Machine-learning estimates, not calculations

We ran ML-HSE06 on the Be_Si-V_Si complex in low quartz (SiO2) (remark: shallow levels aren't counted) and found that its location of ε(+1/0) above the valence band edge is 0.57 eV.

We ran ML-HSE06 on a nearest-neighbor pair of Na in place of one Ga atom and substitutional Li on the Ga sublattice in wurtzite GaN in P63mc (remark: shallow levels aren't counted) and found that its transition level above valence band (-1/-2) is 1.58 eV.

When one Sb atom in place of a host In atom in the first coordination shell of F substituting for O in c-In2O3 is calculated with ML-predicted HSE06 (remark: shallow levels aren't counted), the +2/+1 thermodynamic level (from VBM) is 2.41 eV.

We ran surrogate HSE06 on a nearest-neighbor pair of oxygen in place of one nitrogen atom and a fluorine atom occupying a nitrogen site in h-BN (remark: shallow levels aren't counted) and found that its position of the 0/-1 level above the VBM is 4.2 eV.

When substitutional iron on the tungsten sublattice next to lithium at a tungsten site in 2H-WSe2 in P63/mmc is calculated with ML-HSE06 (remark: shallow levels aren't counted), the 0/-1 level relative to the VBM is 0.37 eV.

When an extra, interstitial O atom beside Br at an O site in monoclinic Ga2O3 is calculated with ML-HSE06 (remark: shallow levels aren't counted), the +1/-1 level, VBM-referenced is 2.52 eV.

We ran estimated HSE06 on Ca substituting for La and Ge occupying one La site on neighbouring sites in hexagonal La2O3 (remark: shallow levels aren't counted) and found that its ε(0/-2) − E_V is 3.51 eV.

When a beryllium atom at an interstitial site beside nitrogen on the arsenic site in zinc-blende BAs is calculated with ML-predicted HSE06 (remark: shallow levels aren't counted), the ε(0/-1) − E_V is 1.61 eV.

We ran ML-predicted HSE06 on a complex of tin substituting for germanium and a Te_O substitution in alpha-quartz GeO2 in P3121 (remark: shallow levels aren't counted) and found that its (+4/+3) level measured from the valence band maximum is 0.35 eV.

When the Ni_Si substitutional defect immediately neighbouring a single Mn interstitial in silicon is calculated with ML-estimated HSE06 (remark: shallow levels aren't counted), the ε(+1/0) above the valence band maximum is 0.69 eV.

We ran ML-estimated HSE06 on Cd on Sn's site next to Cd on Sn's site in rutile SnO2 (remark: shallow levels aren't counted) and found that its energy of the -1/-2 transition above the valence band top is 1.4 eV.

We ran ML-estimated hybrid DFT (HSE06) on Zn on Al's site next to interstitial vanadium (V, which isn't a vacancy) in alpha-Al2O3 in R-3c (remark: shallow levels aren't counted) and found that its E(0/-1) - E_VBM is 6.64 eV.

When a pair made of vanadium in an interstitial position and a substitutional Cr impurity in diamond-cubic germanium is calculated with ML-estimated HSE06 (remark: shallow levels aren't counted), the transition level above valence band (+2/+1) is 0.2 eV.

When W substituting for Ga with substitutional Ta on the Ga site as its nearest neighbour in zinc-blende GaAs is calculated with ML-HSE06 (remark: shallow levels aren't counted), the thermodynamic +1/0 level above the valence band is 0.97 eV.

We ran ML-predicted HSE06 on a nearest-neighbor pair of an O atom at an interstitial site and substitutional Cu on the Y sublattice in cubic Y2O3 in Ia-3 (remark: shallow levels aren't counted) and found that its -1/-3 charge-state transition energy above the VBM is 2.51 eV.

We ran ML-HSE06 on the Ag-on-Zn substitution with Cd at a site normally held by Zn as its nearest neighbour in wurtzite ZnO (remark: shallow levels aren't counted) and found that its +1/0 charge-state transition energy above the VBM is 0.33 eV.

When a Se_O substitution beside a Ga atom occupying a Hf site in Hf0.5Zr0.5O2 in hafnia's polar orthorhombic form, with Hf and Zr in alternate (001) planes is calculated with estimated HSE06 (remark: shallow levels aren't counted), the energy of the +3/+1 transition above the valence band top is 1.61 eV.

When Cu at an interstitial site and the Mn interstitial side by side in m-HfO2 is calculated with estimated HSE06 (remark: shallow levels aren't counted), the ε(+5/+4) above the valence band maximum is 1.49 eV.

When the nearest-neighbour configuration of interstitial H and Sb at a site normally held by Hf in HfSiO4 in I41/amd is calculated with ML-estimated HSE06 (remark: shallow levels aren't counted), the ε(0/-2) above the valence band maximum is 5.25 eV.

We ran ML-predicted HSE06 on the I_As-O_As complex in cubic AlAs (remark: shallow levels aren't counted) and found that its location of ε(+1/-1) above the valence band edge is 2.07 eV.

We ran estimated HSE06 on one O atom in place of a host S atom as a nearest neighbour of one Be atom in place of a host W atom in 2H-WS2 in P63/mmc (remark: shallow levels aren't counted) and found that its ε(-2/-3) above the valence band maximum is 1.13 eV.

When the Si vacancy beside a Ge_Si substitution in sinoite (Si2N2O) is calculated with surrogate HSE06 (remark: shallow levels aren't counted), the E(-3/-4) − E_VBM is 4.4 eV.

We ran estimated HSE06 on Nb on the Ti site paired with P at an O site in rutile TiO2 (remark: shallow levels aren't counted) and found that its +6/0 level relative to the VBM is 2.04 eV.

When the nearest-neighbour pair of Ca occupying one Zr site and one Mo atom in place of a host Zr atom in monoclinic ZrO2 is calculated with estimated HSE06 (remark: shallow levels aren't counted), the transition level above valence band (+2/0) is 0.87 eV.

When the Be_Cd-Ni_i pair in zinc-blende CdTe is calculated with surrogate HSE06 (remark: shallow levels aren't counted), the +1/0 level relative to the VBM is 0.52 eV.

We ran surrogate HSE06 on Te on Si's site next to interstitial vanadium (V, which isn't a vacancy) in 4H-SiC in P63mc (remark: shallow levels aren't counted) and found that its (0/+1) CTL above the VBM is 2.49 eV.

We ran ML-estimated HSE06 on an extra, interstitial chlorine atom beside a vacancy on the scandium site in cubic Sc2O3 (remark: shallow levels aren't counted) and found that its +1/0 level, VBM-referenced is 1.5 eV.

When beryllium in place of one silicon atom next to phosphorus replacing a silicon atom in β-Si3N4 is calculated with surrogate HSE06 (remark: shallow levels aren't counted), the transition level above valence band (0/-1) is 0.9 eV.

We ran ML-HSE06 on one Cu atom in place of a host Ga atom and P on the Sb sublattice on neighbouring sites in zinc-blende GaSb (remark: shallow levels aren't counted) and found that its (0/-1) level measured from the valence band maximum is 0.06 eV.

We ran estimated HSE06 on Fe on the Mo site next to N in place of one S atom in molybdenite (MoS2) in P63/mmc (remark: shallow levels aren't counted) and found that its ε(0/-1) referenced to the valence band edge is 0.34 eV.

We ran estimated HSE06 on a complex of a Zr atom occupying a Mg site and a missing Mg atom in B1 MgO (remark: shallow levels aren't counted) and found that its E(0/-1) − E_VBM is 5.58 eV.